Rough figures, taken from calculations and perturbed at random

[approximate hybrid DFT (HSE06)] wurtzite AlN (P63mc), Y on Al's site next to a vacancy of Al (remark: Y_Al–v_Al(+1) can rearrange into a lower defect; Y_Al–v_Al can rearrange into a lower defect; the host may rearrange around Y_Al–v_Al(+1)): (+/0) charge transition level above the VBM = 0.94 eV